Calculated results with some random noise added

{"formula": "Hf0.5Zr0.5O2 in hafnia's polar orthorhombic form, with Hf and Zr in alternate (001) planes", "case": "La on Zr's site next to W on Hf's site", "xc": "approximate HSE06", "reaction energy gain for La_Zr(-1) + W_Hf(-2) → La_Zr–W_Hf(-3) [eV]": -0.12}
{"formula": "α-Al2O3", "sg": "R-3c", "case": "complex of a C atom occupying an Al site and substitutional Y on the Al sublattice", "xc": "approximate HSE06", "remark": "the host may rearrange around C_Al–Y_Al(+3)", "reaction energy gain for C_Al(+2) + Y_Al(+1) → C_Al–Y_Al(+3) [eV]": 1.02}
{"formula": "diamond cubic Si", "case": "Ga on the Si sublattice with C at an interstitial site as its nearest neighbour", "xc": "approximate HSE06", "reaction energy gain for Ga_Si(-1) + C_i(+1) → Ga_Si–C_i(0) [eV]": 1.11}
{"formula": "monoclinic HfO2", "case": "first-neighbour pair formed by substitutional Ti on the Hf site and substitutional Y on the Hf site", "xc": "approximate HSE06", "charge-conserving binding energy for Ti_Hf(-2) + Y_Hf(-1) → Ti_Hf–Y_Hf(-3) [eV]": 0.19}